Approximate values from a learned model for real and hypothetical materials (not simulated directly):

tetragonal SnZrRu$_2$ [#139] by ML-r2SCAN meta-GGA -> cohesive energy with spin-orbit coupling 5.86 eV/atom
trigonal InCu$_7$Sb$_2$Si$_2$ [#143] by ML-r2SCAN meta-GGA -> cohesive energy with spin-orbit coupling 3.63 eV/atom
monoclinic Tl$_9$Gd$_3$Cs$_2$Sb$_6$Te$_{26}$ [#7] by ML-r2SCAN+rVV10 -> cohesive energy with spin-orbit coupling 2.79 eV/atom
monoclinic MnYOTe$_2$ [#12] by ML-r2SCAN meta-GGA -> cohesive energy with spin-orbit coupling 4.58 eV/atom
Mn3Nb3Fe2Pd6 [P4/mmm] by ML-r2SCAN meta-GGA -> cohesive energy with spin-orbit coupling 4.73 eV/atom
orthorhombic Nb$_2$NIr$_5$ [#55] by ML-r2SCAN meta-GGA -> cohesive energy with spin-orbit coupling 6.88 eV/atom
rhombohedral Pb$_2$AgLiCl$_6$ [#146] by ML-r2SCAN+rVV10 -> cohesive energy with spin-orbit coupling 2.96 eV/atom
Ca3Ac9Au8 [P-3m1] by ML-r2SCAN meta-GGA -> cohesive energy with spin-orbit coupling 4.00 eV/atom